compound  space group  theory  incompressibility [GPa]
Ca4Mg3Sc3Rh2  C2/c  ML-r2SCAN  38.8
Gd2Mo3O12  Pba2  ML-r2SCAN  48.8
CaAgCuCl4  P-6  ML-r2SCAN  30.9
LaCd3PSe3  R3m  ML-r2SCAN+rVV10  56
KRh4Sb12  I4  ML-r2SCAN  84
Mg6PtGe2  P-62m  ML-r2SCAN  65
Nb4ZnIn7Ga4Co4  P4/mbm  ML-r2SCAN  117
Ca2Cu3Zn14  R-3m  ML-r2SCAN  87